Estimated by a model fitted to DFT

| Compound | Space group | Case | Theory | Result |
|---|---|---|---|---|
| wurtzite aluminum nitride | P6₃mc, hexagonal | Mg_Al-As_N complex | estimated HSE06 | binding energy Eb ((As_N–Mg_Al)⁰ from As_N⁺ + Mg_Al⁻, energy released on pairing) 0.9 eV |
| zinc blende Si₀.₅Ge₀.₅ | F4̄3m, cubic | Nᵢ-B_Ge complex, atomically ordered alloy | ML-predicted HSE06 | binding energy Eb (EF = Ev + Eg/2, energy released on pairing) 0.66 eV |
| hexagonal lanthana | P3̄m1, trigonal | Cuᵢ-C_O complex | estimated HSE06 | binding energy Eb (neutral defects, energy released on pairing) 2.79 eV |
| 4H-SiC | P63mc | Nb on Si's site next to interstitial Cr | ML-estimated HSE06 | binding energy Eb ((Nb_Si–Crᵢ)²⁺ from Nb_Si⁺ + Crᵢ⁺, energy released on pairing) 0.33 eV |
| diamond cubic Si | Fd-3m | Pt on Si's site next to interstitial N | ML-estimated HSE06 | binding energy Eb ((Pt_Si–Nᵢ)⁻ from Pt_Si⁻ + Nᵢ⁰, energy released on pairing) 1.62 eV |
| alpha-Al2O3 | R-3c | Nb on Al's site next to a vacancy of Al | estimated HSE06 | binding energy Eb ((Nb_Al–V_Al)²⁻ from Nb_Al⁺ + V_Al³⁻, energy released on pairing) 1.8 eV |
| baddeleyite-type hafnia | - | Cᵢ-Sn_Hf complex | ML-predicted HSE06 | binding energy Eb ((Sn_Hf–Cᵢ)²⁻ from Sn_Hf⁰ + Cᵢ²⁻, energy released on pairing) 0.51 eV |
| α-quartz SiO2 | P3221 | Se on O's site next to interstitial Li | estimated HSE06 | binding energy Eb ((Se_O–Liᵢ)⁻ from Se_O⁰ + Liᵢ⁻, energy released on pairing) 1.12 eV |
| wurtzite GaN | P63mc | O on N's site next to Ta on Ga's site | ML-HSE06 | binding energy Eb (n-type limit, EF = Ec, energy released on pairing) 0.28 eV |
| beta-gallium(III) oxide | C2/m, monoclinic | O_Ga-Cu_Ga complex | ML-HSE06 | binding energy Eb ((Cu_Ga–O_Ga)³⁻ from Cu_Ga²⁻ + O_Ga⁻, energy released on pairing) 0.07 eV |
| HfZrO4 | Pc | Ca on Hf's site next to interstitial Cr, an ordered alloy | ML-HSE06 | binding energy Eb ((Ca_Hf–Crᵢ)²⁻ from Ca_Hf²⁻ + Crᵢ⁰, energy released on pairing) 0.31 eV |
| monoclinic zirconium dioxide | - | Ca_Zr-As_O complex | estimated HSE06 | binding energy Eb (Fermi level at the host's own trapped hole's level, energy released on pairing) 1.31 eV |
| sinoite (disilicon dinitride oxide) | - | O_N-Be_Si complex | surrogate HSE06 | binding energy Eb ((Be_Si–O_N)³⁻ from Be_Si²⁻ + O_N⁻, energy released on pairing) -0.91 eV |
| zinc-blende InP | F-43m | B on In's site next to B on In's site | surrogate HSE06 | binding energy Eb (EF = Ev + Eg/2, energy released on pairing) -0.24 eV |
| cubic cadmium telluride | - | P_Cd-C_Cd complex | estimated HSE06 | binding energy Eb ((C_Cd–P_Cd)³⁺ from C_Cd²⁺ + P_Cd⁺, energy released on pairing) 0 eV |
| cubic aluminum arsenide | - | O_As-Fe_Al complex | ML-HSE06 | binding energy Eb ((Fe_Al–O_As)²⁻ from Fe_Al⁻ + O_As⁻, energy released on pairing) 0.32 eV |
| diamond-cubic Ge | Fd-3m | interstitial Cu next to interstitial Li | ML-predicted HSE06 | binding energy Eb (p-type limit, EF = Ev, energy released on pairing) -0.13 eV |
| cassiterite (tin dioxide) | - | Fᵢ-Ge_Sn complex | ML-predicted HSE06 | binding energy Eb ((Ge_Sn–Fᵢ)⁻ from Ge_Sn⁰ + Fᵢ⁻, energy released on pairing) 0.06 eV |
| cubic calcium fluoride | - | Caᵢ-P_Ca complex | ML-estimated HSE06 | binding energy Eb ((P_Ca–Caᵢ)⁵⁺ from P_Ca³⁺ + Caᵢ²⁺, energy released on pairing) -1.09 eV |
| cubic diamond (carbon) | - | Nᵢ-S_C complex | ML-estimated HSE06 | binding energy Eb ((S_C–Nᵢ)⁺ from S_C⁺ + Nᵢ⁰, energy released on pairing) 3.43 eV |
| bixbyite indium(III) oxide | - | S_O-Mo_In complex | ML-HSE06 | binding energy Eb ((Mo_In–S_O)³⁺ from Mo_In³⁺ + S_O⁰, energy released on pairing) 0.06 eV |
| wurtzite ZnO | P63mc | Lu on Zn's site next to S on O's site | ML-predicted HSE06 | binding energy Eb ((Lu_Zn–S_O)⁺ from Lu_Zn⁺ + S_O⁰, energy released on pairing) -0.22 eV |
| β-Si3N4 | P63/m | B on Si's site next to Zr on Si's site | ML-estimated HSE06 | binding energy Eb ((B_Si–Zr_Si)²⁻ from B_Si⁻ + Zr_Si⁻, energy released on pairing) -0.11 eV |
| CuAu-I ordered In₀.₅Ga₀.₅As | P4̄m2, tetragonal | Zr_Ga-Sb_Ga complex, atomically ordered alloy | ML-predicted HSE06 | binding energy Eb ((Sb_Ga–Zr_Ga)²⁺ from Sb_Ga²⁺ + Zr_Ga⁺ + e⁻, energy released on pairing) -0.41 eV |
| cubic gallium arsenide | - | Naᵢ-Fe_Ga complex | ML-estimated HSE06 | binding energy Eb (neutral defects, energy released on pairing) 1.35 eV |
| zinc-blende ZnSe | F-43m | O on Se's site next to interstitial K | ML-HSE06 | binding energy Eb (neutral defects, energy released on pairing) 0.2 eV |
| cubic yttria | - | Hᵢ-C_O complex | ML-predicted HSE06 | binding energy Eb (n-type limit, EF = Ec, energy released on pairing) -0.44 eV |
| h-boron nitride | P6₃/mmc, hexagonal | Ti_B-As_N complex | ML-HSE06 | binding energy Eb (neutral defects, energy released on pairing) 0.76 eV |
| rhombohedral perovskite LAO | - | Hf_Al-As_La complex | estimated HSE06 | binding energy Eb (p-type limit, EF = Ev, energy released on pairing) 0.16 eV |
| rutile germania | P4₂/mnm, tetragonal | Lu_Ge-La_Ge complex | ML-predicted HSE06 | binding energy Eb ((La_Ge–Lu_Ge)²⁺ from La_Ge⁺ + Lu_Ge⁺, energy released on pairing) 0.92 eV |
| rutile titanium dioxide | - | Lu_Ti-B_Ti complex | ML-estimated HSE06 | binding energy Eb ((B_Ti–Lu_Ti)⁰ from B_Ti⁺ + Lu_Ti⁻, energy released on pairing) 0.96 eV |
| monoclinic IGZO | P2/m, monoclinic | Ca_In-Al_Ga complex, atomically ordered alloy | ML-predicted HSE06 | binding energy Eb (EF = Ev + Eg/2, energy released on pairing) 0 eV |